crystal	space group	system	method	remark	result
La2MgCuZn4 intermetallic	Amm2	-	ML-r²SCAN	-	bulk modulus 62 GPa
cubic CoS2(100)/cubic HfO2(110), lattice match 2	-	-	ML-r2SCAN+rVV10 with HSE06 band edges	this method failed a lab check	electron barrier 3.26 eV
AlAs0.6875P0.3125/AlAs0.3125P0.6875 interface on a (001) InP substrate	-	-	ML-HSE06 with spin–orbit coupling	this method failed a lab check	electron barrier from the first layer into the second -0.12 eV
La4SnSbN	Cmcm	-	ML-r2SCAN+rVV10	-	shear modulus 30.8 GPa
CeZr11O24	P1	-	ML-r²SCAN	-	predicted band gap 2.35 eV
GeO2(101) (rutile structure)–CoAl(110) interface	-	-	ML-r2SCAN+rVV10	this method failed a lab check	work of separation 2.26 J/m²
two-layer Ta3GeTe6 slab	-	-	ML-r2SCAN+rVV10	this method failed a lab check	work of separation 0.364 J/m²
magnesium beryllium selenide (Mg4BeSe5)	I-4	temperature: 300	ML-r2SCAN+rVV10	-	mean lattice thermal conductivity with one isotope of each element at 300 K by the Boltzmann equation in r2SCAN 17.7 W/(m K)